Surrogate-model predictions

Ca(001) on HfSiO4(100) (zircon structure) / surrogate r2SCAN+rVV10 (remark: this method failed a lab check: a work of adhesion's change between two substrates) / work of separation: 1.26 J/m²
Be (0001)/RbLuSe2 (0001) interface / surrogate r2SCAN+rVV10 (remark: this method failed a lab check: work of separation) / work of separation: 0.48 J/m²
Mo2N (100)/TaB (111) interface / surrogate r2SCAN+rVV10 / work of separation: 4.38 J/m²
LaZn5 (10-10)/ZrSiSe (001) interface / surrogate r2SCAN+rVV10 / work of separation: 1.25 J/m²
P63/mmc Ta3AlC2(0001) on Fm-3m PtSn2(110) / surrogate r2SCAN+rVV10 / work of separation: 3.1 J/m²
Fd-3m Si(110) on P213 OsSi(110) / surrogate r2SCAN+rVV10 / work of separation: 3.05 J/m²
Y(0001) on MoN(10−11) (δ-MoN structure) / surrogate r2SCAN+rVV10 (remark: this method has passed no lab check, and failed one on pairs that react) / work of separation: 3.55 J/m²
Nb2AlC (0001)/KHoS2 (0001) interface / surrogate r2SCAN+rVV10 (remark: this method failed a lab check: work of separation) / work of separation: 0.42 J/m²
Ag (100)/InSe (0001) [P63/mmc] interface / surrogate r2SCAN+rVV10 (remark: this method failed a lab check: work of separation) / work of separation: 0.61 J/m²
I4/mcm TiSb2(101) on I-42m V3S(110) / surrogate r2SCAN+rVV10 / work of separation: 2.3 J/m²
CoSn (10-10)/monoclinic MoTe2 (001) interface / surrogate r2SCAN+rVV10 / work of separation: 0.94 J/m²
Ta3B2 (100)/VTc (110) interface / surrogate r2SCAN+rVV10 / work of separation: 5.27 J/m²
Sr3GeO (100)/SrCl2 (110) interface / surrogate r2SCAN+rVV10 / work of separation: 0.71 J/m²
TiSi2 (001) [Cmcm]/Mg2Sn (111) interface / surrogate r2SCAN+rVV10 (remark: this method failed a lab check: work of separation) / work of separation: 0.95 J/m²
Fm-3m ThSe(100) on Pm-3m ThRh3(100) / surrogate r2SCAN+rVV10 / work of separation: 4.2 J/m²
Fm-3m Rh(110) on Fd-3m Ca2Ta2O7(110) / surrogate r2SCAN+rVV10 (remark: this method failed a lab check: work of separation) / work of separation: 1.19 J/m²
Ir3Si (101)/ScB12 (111) interface / surrogate r2SCAN+rVV10 / work of separation: 5.44 J/m²
NiGe (001)/ScSe (100) interface / surrogate r2SCAN+rVV10 / work of separation: 1.5 J/m²
ZrC (100)/K2HgO2 (001) interface / surrogate r2SCAN+rVV10 (remark: this method failed a lab check: work of separation) / work of separation: 0.42 J/m²
TiSi2 (010) [Fddd]/HoRh (111) interface / surrogate r2SCAN+rVV10 / work of separation: 3.98 J/m²
LuIr2 (100)/GeSb2Te4 (0001) interface / surrogate r2SCAN+rVV10 (remark: this method failed a lab check: work of separation) / work of separation: 1.59 J/m²
P63/mmc Co(0001) on Pnnm Zr2Se(010) / surrogate r2SCAN+rVV10 / work of separation: 3.61 J/m²
Ca (111)–RuO2 (110) interface / surrogate r2SCAN+rVV10 (remark: this method has passed no lab check, and failed one on pairs that react) / work of separation: 4 J/m²
F-43m InP(110) on I-42d AgInS2(110) / surrogate r2SCAN+rVV10 / work of separation: 1.38 J/m²